Predictions of a model fitted to DFT for possibly hypothetical materials

Calculations on WNi4 on AlSb(001) with ML-DFT-r2SCAN yield an interfacial energy of 0.43 J/m².

Calculations on the (110) surface plane of Nd2YCu9Sb9 (No. 216) with ML-DFT-r2SCAN yield a work function Φ of 4.39 eV.

With ML-r2SCAN+rVV10 with HSE06 band edges, we obtain for a film of hcp Er (10-10) on hexagonal AlN (0001)B, coincidence cell 3 (remark: this method failed a lab check; 4f levels left out) an electron Schottky barrier of 1.89 eV.

With ML-DFT-r2SCAN, we obtain for largely disordered Y3Mo deposited on a-Al2O3 (remark: a learned potential made the glass; this method failed a lab check) a gate electrode EWF of 3.27 eV.